Machine-learning estimates for materials that may not exist (not first-principles results).

a-Si<sub>0.68</sub>Al<sub>0.32</sub>O<sub>1.71</sub>N<sub>0.09</sub> by ML-r2SCAN meta-GGA (remark: a learned potential made the glass) → static k value 5.0
monoclinic AgRhOF<sub>3</sub> (Cm, #8) by ML-r2SCAN meta-GGA → incompressibility 64 GPa
triclinic Al<sub>2</sub>SiO<sub>5</sub> (P-1, #2), oxygen-site fluorine (FO) by ML-HSE06 hybrid DFT (remark: further charges may be stable) → (0/-1) level relative to the valence band maximum 6.4 eV
interface of β-Al<sub>1.25</sub>Ga<sub>0.75</sub>O<sub>3</sub> with β-Al<sub>1.5</sub>Ga<sub>0.5</sub>O<sub>3</sub> grown on β-In<sub>0.25</sub>Ga<sub>1.75</sub>O<sub>3</sub>(−201) by an ML model of a dielectric-dependent hybrid + SOC (remark: this method failed a lab check) → E<sub>v</sub>(β-Al<sub>1.25</sub>Ga<sub>0.75</sub>O<sub>3</sub>) - E<sub>v</sub>(β-Al<sub>1.5</sub>Ga<sub>0.5</sub>O<sub>3</sub>) 0.1 eV
triclinic Mg<sub>2</sub>HfSnSi<sub>2</sub>O<sub>10</sub> (P-1, #2) by ML-r2SCAN meta-GGA → r2SCAN-BTE orientationally averaged lattice thermal conductivity at 300 K in the isotopically pure limit 3.2 W/mK
crystalline Ga on amorphous Al2O3 with 7 O/nm² between them by ML-r2SCAN meta-GGA (remark: a learned potential made the glass; this method failed a lab check) → gate electrode EWF 4.8 eV
ScCu<sub>2</sub>Ga/H-terminated diamond(111) by ML-r²SCAN with HSE06 band edges (remark: this method failed a lab check) → n-type SBH 4.6 eV
largely disordered W<sub>3</sub>La/a-HfO<sub>2</sub> stack, interfacial oxygen 4.5 nm⁻² by ML-r2SCAN meta-GGA (remark: a learned potential made the glass) → ideal work of separation with unrelaxed surfaces 3.2 J/m2
triclinic MnSb<sub>2</sub>SeS<sub>3</sub> (P1, #1) by ML-HSE06 hybrid DFT → estimated energy gap 1.7 eV
tetragonal Pb<sub>2</sub>ZrTiO<sub>6</sub>(110) [perovskite (100)]/tetragonal BaSe<sub>3</sub>(100) heterointerface by ML-r²SCAN+rVV10 with HSE06 band edges → E<sub>v</sub>(Pb<sub>2</sub>ZrTiO<sub>6</sub>) - E<sub>v</sub>(BaSe<sub>3</sub>) -0.4 eV
trigonal NaMgMoF<sub>6</sub> (P-31c, #163) by ML-HSE06 hybrid DFT → estimated energy gap 4.7 eV
rhombohedral ordered Na<sub>0.625</sub>Li<sub>0.375</sub>Br(0001) surface (R-3m, #166) by ML-r2SCAN meta-GGA → specific surface energy 0.2 J/m2
tetragonal In (indium metal) (I4/mmm, #139), silver dissolved at low concentration by ML-r2SCAN meta-GGA → impurity solution energy relative to its pure element 0.3 eV
a-Ge<sub>23</sub>Si<sub>12</sub>Se<sub>52</sub>S<sub>13</sub> (at.%) by ML-HSE06 hybrid DFT (remark: a learned potential made the glass) → estimated electronic band gap ignoring tail states 2.4 eV
Cu3Co3Te2O12 (R-3), Co migration by the vacancy mechanism, charge: 2, path: the easiest by ML-r²SCAN+U on a learned potential's paths → migration energy 1.4 eV
triclinic Pt<sub>13</sub>In<sub>2</sub>(-2 1 1) surface (P-1, #2) by ML-r2SCAN meta-GGA → work function 5.4 eV